All values below are estimates from a machine-learned model of what the named method would give, not calculations or measurements. Some random noise has been added.

The short answer is that the ML-estimated r2SCAN impurity-modified work of separation for Zr-ended 211 MAX-type Zr2SnC(0001) coated with Pb(111), with 1.0e15 Cl atoms per square centimetre at the boundary (remark: not checked against measurements) is about 0.0 J/m2.
When CuAu(101) deposited over 3/4 ML of H on Li3PO4(110) (lithiophosphate structure) (remark: not checked against measurements) is treated with ML-estimated r2SCAN, the interfacial work of separation (both surfaces relaxed, impurity retained by the one that binds it more strongly) is about 0.0 J/m2.
For the work of adhesion (energy per area to part the interface into relaxed surfaces, leaving the impurity where the energy is lower) of TaN-ended TaN(10-11) (tungsten carbide structure) covered first with an amount of N equivalent to 1/4 ML and then with W(110) (remark: this method has passed no lab check, and failed one on pairs that react), ML-estimated r2SCAN+rVV10 yields 3.55 J/m².
Q: What is the ML-estimated r2SCAN+rVV10 impurity-modified work of separation for PtSi(111) (MnP structure) coated with TiN(001), with S at 1/3 monolayer coverage at the boundary (remark: this method has passed no lab check, and failed one on pairs that react)? A: 1.55 J/m2.
For Cr(110)/rock salt-type NaF(001) with 3.2e14 atoms/cm² of H between film and substrate (remark: this method failed a lab check: a work of adhesion's change between two substrates), we find the ML-estimated r2SCAN+rVV10 work of separation after relaxation to be 0.4 J/m2.
The relaxed interfacial work of separation obtained with ML-estimated r2SCAN for HfO2(-111) (baddeleyite structure) covered first with Mn at a dose of 9.2e14 cm^-2 and then with Mg(0001) (remark: not checked against measurements) is 0.8 J/m².
Note that the ML-estimated r2SCAN+rVV10 relaxed work of separation for the TiN(001)-on-Si-ended V3Si(111) (A15 structure) interface carrying Cl at 4.4 atoms per nm² (remark: this method has passed no lab check, and failed one on pairs that react) is about 0.30 J/m².
The predicted work of adhesion (energy per area to part the interface into relaxed surfaces, leaving the impurity where the energy is lower) for the TiN(001)/CoSi(001) (FeSi structure) junction incorporating B at a dose of 5.2e14 cm^-2 (remark: not checked against measurements), using ML-estimated r2SCAN, is about 1.5 J/m².
The ML-estimated r2SCAN prediction for the relaxed work of adhesion of Hf-ended orthorhombic perovskite-type SrHfO3(010) covered first with C at 0.60 monolayer coverage and then with Ni(111) (remark: not checked against measurements) is 0.59 J/m².
Estimated relaxed separation energy per unit area for Au(111) bonded to rock salt-type NbN(001) with F at 6.6 atoms per nm² in between (remark: this method has passed no lab check, and failed one on pairs that react) (ML-estimated r2SCAN+rVV10): about 0.4 J/m².
If ML-estimated r2SCAN is used for the In(101)/LaGaO3(120) (orthorhombic perovskite structure) junction incorporating F at 0.31 monolayer coverage (remark: not checked against measurements), the resulting impurity-modified work of separation is 0.9 J/m².
For an interface holding an amount of S equivalent to 0.30 ML between Ag(111) and Mo-ended A15-type Mo3Si(001) (remark: this method has passed no lab check, and failed one on pairs that react), we find the ML-estimated r2SCAN+rVV10 relaxed film-substrate work of separation to be 0.98 J/m2.
The table lists the ML-estimated r2SCAN relaxed separation work (lower of the values for leaving the impurity on the film or on the substrate) for NiAl(110)/B-ended aluminium diboride-type ZrB2(0001) with an amount of N equivalent to 0.50 ML between film and substrate (remark: not checked against measurements) as 1.41 J/m2.
For Pd(001) in contact with PtCoO2(01-12) (delafossite structure) across an interface containing 0.89 ML of N (remark: this method has passed no lab check, and failed one on pairs that react), the impurity-modified work of separation expected from ML-estimated r2SCAN+rVV10 is 0.32 J/m².
Evaluating the work of separation after relaxation for the interface between Hf(0001) and Hf-ended HfB2(0001) (aluminium diboride structure) containing Mn impurities at 8.4e14 cm⁻² (remark: not checked against measurements) with ML-estimated r2SCAN gives about 3.9 J/m2.
Here the relaxed separation work for the Ag(001)/Al-ended Ti2AlN(0001) (211 MAX structure) interface with 2.2 atoms of S per square nanometre (remark: not checked against measurements) is given by ML-estimated r2SCAN as 1.2 J/m2.
[ML-estimated r2SCAN] The relaxed separation energy per unit area for paratellurite-type TeO2(101) coated with Cu(111), with S at 0.38 monolayer coverage at the boundary (remark: not checked against measurements) is 0.07 J/m².
